Values estimated by a neural network (not simulated directly):

Calculations on orthorhombic Li2La5O5 (Amm2, no. 38) with ML-hybrid DFT (HSE06) yield an estimated electronic band gap of 0.00 eV.
With ML-DFT (r2SCAN), we obtain for a Pd3Sn/SiGe(110) Schottky junction a γ_int of 0.08 J/m^2.